Estimates for ideal, clean interfaces

crystal & method & remark & interfacial work of separation [J m-2] \\
\hline
tetragonal RbN₃(001)/cubic PbSe(100) interface & estimated r²SCAN+rVV10 & - & 0.32 \\
CoAl(110) on a B-terminated ZrB₂(0001) (aluminium diboride type) substrate & estimated r²SCAN+rVV10 & this method has passed no lab check, and failed one on pairs that react & 4.73 \\